Pb(001) on Ta2O5(111) (B-type pentoxide structure); ML-r2SCAN+rVV10 with HSE06 band edges; Schottky barrier Φ_n: 0.87 eV
Y(0001) on PbF₂(111) (fluorite structure); ML-r2SCAN+rVV10 with HSE06 band edges; Schottky barrier Φ_n: 1.74 eV
Ta(110) on La₂SiO₅(1̄01) (X1 oxyorthosilicate structure); ML-r2SCAN+rVV10 with HSE06 band edges; Schottky barrier Φ_n: 2.02 eV
Ru(0001) on Ga2O3(100) (β-gallia structure); ML-r2SCAN+rVV10 with HSE06 band edges; Schottky barrier Φ_n: 0.56 eV
Re(0001) on PbF₂(111) (fluorite structure); ML-r2SCAN+rVV10 with HSE06 band edges; Schottky barrier Φ_n: 2.32 eV
Ag(001) on LiTaO₃(112̄0) (lithium niobate structure); ML-r2SCAN+rVV10 with HSE06 band edges; Schottky barrier Φ_n: 1.14 eV
Au(001) on CaO(001) (rock salt structure); ML-r2SCAN+rVV10 with HSE06 band edges; Schottky barrier Φ_n: 3.43 eV
Pd(111) on NaCl(001) (rock salt structure); ML-r2SCAN+rVV10 with HSE06 band edges; Schottky barrier Φ_n: 3.19 eV
Ir(111) on Si₂N₂O(110) (sinoite structure); ML-r2SCAN+rVV10 with HSE06 band edges; Schottky barrier Φ_n: 4.56 eV
TiN(001) on Ca-terminated CaZrO₃(010) (orthorhombic perovskite structure); ML-r2SCAN+rVV10 with HSE06 band edges; Schottky barrier Φ_n: 0.92 eV
V(110) on CaSnO3(001) (orthorhombic perovskite structure); ML-r2SCAN+rVV10 with HSE06 band edges; Schottky barrier Φ_n: 0.08 eV
K(110) on KCl(001) (rock salt structure); ML-r2SCAN+rVV10 with HSE06 band edges; Schottky barrier Φ_n: 0.87 eV
Mo(110) on LaPO₄(001) (monazite structure); ML-r2SCAN+rVV10 with HSE06 band edges; Schottky barrier Φ_n: 2.83 eV
Al(001) on CaO(001) (rock salt structure); ML-r2SCAN+rVV10 with HSE06 band edges; Schottky barrier Φ_n: 1.82 eV
Tl(0001) on Hf-terminated SrHfO₃(101) (orthorhombic perovskite structure); ML-r2SCAN+rVV10 with HSE06 band edges; Schottky barrier Φ_n: 2.36 eV
CoAl(110) on TiO₂(100) (rutile structure); ML-r2SCAN+rVV10 with HSE06 band edges; Schottky barrier Φ_n: 0.34 eV
Au(111) on CaO(001) (rock salt structure); ML-r2SCAN+rVV10 with HSE06 band edges; Schottky barrier Φ_n: 3.63 eV
Zr(0001) on Ti-terminated PbTiO₃(100) (tetragonal perovskite structure); ML-r2SCAN+rVV10 with HSE06 band edges; Schottky barrier Φ_n: 0.26 eV
Zr(0001) on CaF2(110) (fluorite structure); ML-r2SCAN+rVV10 with HSE06 band edges; Schottky barrier Φ_n: 2.75 eV
CuPd(110) on Zr-terminated CaZrO₃(010) (orthorhombic perovskite structure); ML-r2SCAN+rVV10 with HSE06 band edges; Schottky barrier Φ_n: 2.66 eV
Zn(0001) on In₂O₃(110) (bixbyite structure); ML-r2SCAN+rVV10 with HSE06 band edges; Schottky barrier Φ_n: -0.18 eV
In(101) on SnO2-terminated BaSnO₃(001) (cubic perovskite structure); ML-r2SCAN+rVV10 with HSE06 band edges; Schottky barrier Φ_n: -0.30 eV
Pt(001) on YAlO₃(010) (orthorhombic perovskite structure); ML-r2SCAN+rVV10 with HSE06 band edges; Schottky barrier Φ_n: 4.59 eV